# Surrogate-model predictions for possibly hypothetical materials (not calculations)

ZnS (F4̄3m), Ag_Zn; ML-HSE06 (remark: further charges may be stable); E(+/0) - E_VBM 0.05 eV
ordered SiSe₁.₅S₀.₅ (Cm), N_Si; ML-HSE06 (remark: further charges may be stable); E(+/0) - E_VBM 0.70 eV
BeCN₂ (I4̄m2), S_N; ML-HSE06 (remark: further charges may be stable); E(+/0) - E_VBM 2.67 eV
Y₂SiO₅ (P2₁/c), Cl_O; ML-r2SCAN with HSE06 band edges (remark: further charges may be stable); E(+/0) - E_VBM 5.56 eV
Sr3SiO (Imma), interstitial H; ML-DD-RSH-CAM (remark: further charges may be stable); E(+/0) - E_VBM 0.52 eV
BaSc₂MgTe₅ (I4/mcm), Sc_Ba; ML-HSE06 (remark: further charges may be stable); E(+/0) - E_VBM 0.82 eV
MgGa₂Se₄ (R3̄m), As_Se; ML-r2SCAN+rVV10 with HSE06 band edges (remark: further charges may be stable); E(+/0) - E_VBM 0.36 eV
CdPb₂F₆ (P1̄), V_F; ML-HSE06 (remark: further charges may be stable); E(+/0) - E_VBM 4.01 eV
LuVO4 (P2/c), interstitial V; ML-r2SCAN with HSE06 band edges (remark: further charges may be stable); E(+/0) - E_VBM 2.67 eV
Ba₂Bi₂O₇ (Imma), Baᵢ; ML-DD-RSH-CAM (remark: further charges may be stable); E(+/0) - E_VBM 2.25 eV
SrTe (Fm3̄m), Hᵢ; ML-r2SCAN+rVV10 with HSE06 band edges (remark: further charges may be stable); E(+/0) - E_VBM 1.15 eV
Ag₂MgSiSe₄ (I4̄), Al_Mg; ML-DD-RSH-CAM (remark: further charges may be stable); E(+/0) - E_VBM 2.70 eV
BaZrS₃ (Pnma), K_Ba; ML-r2SCAN+rVV10 with HSE06 band edges (remark: further charges may be stable); E(+/0) - E_VBM 0.27 eV
GeO₂ (P3₁21), Ga_Ge; ML-PBE0 (remark: further charges may be stable); E(+/0) - E_VBM 0.99 eV
Ba2GaGeN (P21/m), Cs on N's site; ML-HSE06 (remark: further charges may be stable); E(+/0) - E_VBM 0.31 eV
Li₂MgBr₄ (Cmmm), Sc_Mg; ML-HSE06 (remark: further charges may be stable); E(+/0) - E_VBM 4.06 eV
InP (F-43m), Si on In's site; ML-HSE06 (remark: further charges may be stable); E(+/0) - E_VBM 1.42 eV
TlTaS₃ (Pnma), O_S; ML-HSE06 (remark: further charges may be stable); E(+/0) - E_VBM 0.08 eV
TaAsO₄ (Pmna), Ta_As; ML-HSE06 (remark: further charges may be stable); E(+/0) - E_VBM 3.17 eV
LiNb₃O₈ (Cmcm), N_O; ML-HSE06 (remark: further charges may be stable); E(+/0) - E_VBM 1.03 eV
wurtzite-stannite Cu₂MnGeS₄, Cr_Mn; ML-r2SCAN with HSE06 band edges (remark: further charges may be stable); E(+/0) - E_VBM 0.58 eV
LiSbF₆ (R3̄), O_Sb; ML-HSE06 (remark: further charges may be stable); E(+/0) - E_VBM 2.42 eV
Cs₂TlTiOF₅ (I4mm), Tl_F; ML-r2SCAN with HSE06 band edges (remark: further charges may be stable); E(+/0) - E_VBM 2.79 eV
Ba₂SiO₄ (I4/mmm), Baᵢ; ML-HSE06 (remark: further charges may be stable); E(+/0) - E_VBM 4.33 eV
Cu₃O(SO₄)₂ (P2₁/m), N_O; ML-r2SCAN with HSE06 band edges (remark: further charges may be stable); E(+/0) - E_VBM 0.50 eV
TlScO₂ (R3̄m), Cl_O; ML-HSE06 (remark: further charges may be stable); E(+/0) - E_VBM 1.59 eV
KHF₂ (I4/mcm), S_F; ML-r2SCAN with HSE06 band edges (remark: further charges may be stable); E(+/0) - E_VBM 4.09 eV
Cu₂CdSiTeSe₃ (Cm), Cr_Cu; ML-r2SCAN with HSE06 band edges (remark: further charges may be stable); E(+/0) - E_VBM 0.70 eV
Ba₄AgAuO₆ (Cmcm), Oᵢ; ML-HSE06 (remark: further charges may be stable); E(+/0) - E_VBM 0.14 eV
Sr(N₃)₂ (P2₁/m), C_N; ML-HSE06 (remark: further charges may be stable); E(+/0) - E_VBM 0.98 eV
Cs₃ZnH₅ (I4/mcm), Mn_Zn; ML-HSE06 (remark: further charges may be stable); E(+/0) - E_VBM 0.43 eV
Zn₂OS (I4̄2d), Br_S; ML-r2SCAN with HSE06 band edges (remark: further charges may be stable); E(+/0) - E_VBM 2.60 eV